# Approximate values from a learned model (not calculations)

We ran ML-DFT-r2SCAN on BaZn₄Sn₃ in P4/mmm and found that its resistivity times mean free path along worst axis is 40 ×10⁻¹⁶ Ω m².

When YPt3As in P4mm is calculated with ML-DFT-r2SCAN, the resistivity times mean free path along worst axis is 17 ×10⁻¹⁶ Ω m².